Output of a DFT surrogate for possibly hypothetical materials.

## triclinic Ge1 O10 Se2 Ti1 Y2 (P-1)
ML-r²SCAN+U results
hydrostatic pressure coefficient of the energy gap: 3 meV/GPa

## monoclinic Ge40 H26 K2 O8 (C2/c)
ML-r²SCAN+rVV10 results
hydrostatic pressure coefficient of the energy gap: -82 meV/GPa

## LaAuS4 (Pnc2)
ML-r²SCAN+U results
hydrostatic pressure coefficient of the energy gap: -57 meV/GPa

## cubic As4 Ba4 Si1 (P-43n)
ML-r²SCAN+rVV10 results
hydrostatic pressure coefficient of the energy gap: -20 meV/GPa

## Ca3MgO4 (Pmn21)
ML-r²SCAN results
hydrostatic pressure coefficient of the energy gap: 36 meV/GPa

## triclinic Al1 In1 Sc2 Te6 (P1)
ML-r²SCAN+rVV10 results
hydrostatic pressure coefficient of the energy gap: -61 meV/GPa

## rhombohedral Ce2 S3 Se3 Sn1 (R3)
ML-r²SCAN+rVV10 results
hydrostatic pressure coefficient of the energy gap: 7 meV/GPa

## Mg4SiS6 (Cc)
ML-r²SCAN+rVV10 results
hydrostatic pressure coefficient of the energy gap: 2 meV/GPa

## triclinic B4 Ga2 Mg1 O10 (P-1)
ML-r²SCAN results
hydrostatic pressure coefficient of the energy gap: 60 meV/GPa

## Li2Ti2SnTe8Au6 (P-1)
ML-r²SCAN+rVV10 results
hydrostatic pressure coefficient of the energy gap: -44 meV/GPa

## orthorhombic Mn3 Ni4 O10 (Cmce)
ML-r²SCAN+U results
hydrostatic pressure coefficient of the energy gap: 6 meV/GPa

## orthorhombic Cr1 Mn1 O8 W2 (Cmmm)
ML-r²SCAN+U results
hydrostatic pressure coefficient of the energy gap: -18 meV/GPa

## rhombohedral B2 O4 Sr1 (R3c)
ML-r²SCAN results
hydrostatic pressure coefficient of the energy gap: 79 meV/GPa

## trigonal As4 Ba4 Ge1 (P3)
ML-r²SCAN+rVV10 results
hydrostatic pressure coefficient of the energy gap: -19 meV/GPa

## triclinic Ba2 Cu4 F24 Zr3 (P-1)
ML-r²SCAN results
hydrostatic pressure coefficient of the energy gap: -13 meV/GPa

## K2VO5 (Cmcm)
ML-r²SCAN+U results
hydrostatic pressure coefficient of the energy gap: -9 meV/GPa